# ML estimates for real and hypothetical materials (not calculations)

monolayer h-BN on Tl(0001) | ML-r2SCAN+rVV10 | energy per unit area to separate the interface into unrelaxed slabs: 0.28 J m⁻²
tetragonal Ba2AuGa7 (space group P-4m2) | ML-r²SCAN | E_form: -0.51 eV/atom
Fm-3m K2Te(110) on Fd-3m CoCr2O4(110) | ML-r2SCAN+rVV10 with HSE06 band edges | band offset VBM(K2Te) − VBM(CoCr2O4): 0.51 eV
tetragonal Ce7Al8Pb7C10N4 (space group I-42m) | ML-r²SCAN | B0: 82 GPa
tetragonal NiY4Au4 (space group I4/mmm), (110) surface | ML-r²SCAN | E_vac − EF: 3.33 eV
orthorhombic BaFP2 (space group Cmc21) | ML-r²SCAN | E_form: -1.93 eV/atom
tetragonal MnFeCo2Si8 (space group I4/m) | ML-r2SCAN, quasi-harmonic to first order | αV/3 at 300 K (r2SCAN): 8.2 ×10⁻⁶ K⁻¹
cubic V3Pd (space group Pm-3n) | ML-r²SCAN (remark: without LO-TO splitting) | maximum zone-center phonon frequency (no LO-TO splitting): 293 cm^-1
HfGe on BP(001) | ML-r²SCAN | interface energy E_int: 1.13 J m⁻²
monoclinic Ba2Ag4SnTe6 (space group C2), vacancy on the Sn sublattice | ML-r2SCAN+rVV10 with HSE06 band edges (remark: further charges may be stable) | (0/−) acceptor level above the valence band: 0.38 eV
BiAlxLu1−xO3 (x = 0.5)/KxNa1−xNbO3 (x = 0.5) interface on a (001) SrTiO3 substrate | an ML model of a dielectric-dependent hybrid with spin–orbit coupling (remark: this method failed a lab check) | band offset VBM(BiAl0.5Lu0.5O3) − VBM(K0.5Na0.5NbO3): 0.63 eV
monoclinic Fr6LiCu2H9 (space group C2/c) | ML-r²SCAN | static dielectric constant ε0: 10.4